According to an ML model of a dielectric-dependent hybrid + spin-orbit coupling, the NaNb0.5Ta0.5O3/LaGaO3 heterojunction on SrGeO3(001) (remark: this method failed a lab check) has a conduction band offset Ec(LaGaO3) − Ec(NaTa0.5Nb0.5O3) of 2.0 eV.
According to ML-r2SCAN, PdYAs (Pnma, orthorhombic) has an enthalpy of formation of -1.3 eV atom⁻¹.
According to ML-HSE06, a Mo-site vacancy in Mo2O3S (P3m1, trigonal) (remark: further charges may be stable) has an ε(0/-) − Ev of 0.7 eV.
According to ML-PBEsol, TaNi5 (C2/m) has an electrical resistivity at 300 K of 21 uOhm cm.
At the ML-HSE06 + spin-orbit coupling level, the Al0.1875In0.8125P/GaAs heterojunction on Si(001) (remark: this method failed a lab check) shows a conduction band offset Ec(GaAs) − Ec(In0.8125Al0.1875P) of 0.1 eV.
According to ML-HSE06, O on Cl's site in Mg2BrCl3 (R-3m) (remark: further charges may be stable) has an ε(0/-) − Ev of 2.0 eV.
At the ML-r²SCAN and HSE06 level, SnSrF6 (P312, trigonal) shows an optical dielectric constant of 1.9.
At the ML-RPBE level, the InCd2NaTe4 (0 0 1) surface (I-42m, tetragonal) shows an adsorption energy of CO calculated with the RPBE functional of 0.0 eV.
According to ML-r2SCAN, MgGa2BaGe (I4mm, tetragonal) has an estimated energy band gap of 0.0 eV.
According to ML-r2SCAN, KBa2NbO4(O2) (C2/c) has a clamped-ion permittivity ε∞ computed with the r2SCAN functional of 3.5.
According to ML-r²SCAN+rVV10 with HSE06 band edges, hexagonal WC(10-11) on rhombohedral NaYS2(0001) (remark: this method failed a lab check) has a Schottky barrier Φn of 0.6 eV.
According to ML-r²SCAN+U, the Ni2Na2KO4 (1 0 0) surface (P21/c, monoclinic) has a γ_surf of 0.5 J m⁻².